ML estimates for materials that may not exist.

formula & space group & functional & plasma frequency [eV] \\
\hline
Zr₂FeAs & P2₁/m & ML-DFT (r2SCAN) & 2.1 \\
Zn₄AuAl₃ & P-6m2 & ML-DFT (r2SCAN) & 7.2 \\
Pd₇Ag₄Ni & P-1 & ML-DFT (r2SCAN) & 4.3 \\
Ta₆Nb₂CuNi₃Ru₄ & P4mm & ML-DFT (r2SCAN) & 3.3 \\
LaYAg₂As₄ & P4mm & ML-DFT (r2SCAN) & 4.9 \\
Y3Al2Si7 & Cmmm & ML-DFT (r2SCAN) & 4.3 \\
ScRh₄Ge₄ & P4₂/nmc & ML-DFT (r2SCAN) & 3.3 \\
AlNiAgHg & Pmmm & ML-DFT (r2SCAN) & 6.7 \\
Mo₁₂AuGe₃ & Pmmm & ML-DFT (r2SCAN) & 4.0 \\
W₁₅Mo₁₆Pd & F-43m & ML-DFT (r2SCAN) & 4.8 \\
LuAgSn & P6₃mc & ML-DFT (r2SCAN) & 2.1 \\
PtGaGe & F-43m & ML-DFT (r2SCAN) & 7.2 \\
BaSrU₂C₃N₃ & P-6m2 & ML-DFT (r2SCAN) & 1.5 \\
Ta₂NiSn₃ & P6₃/mmc & ML-DFT (r2SCAN) & 3.0 \\
La3GaAg9Au & C2/m & ML-DFT (r2SCAN) & 3.2 \\
Ag6Ru3O8 & Pa-3 & ML-DFT (r2SCAN) & 0.9 \\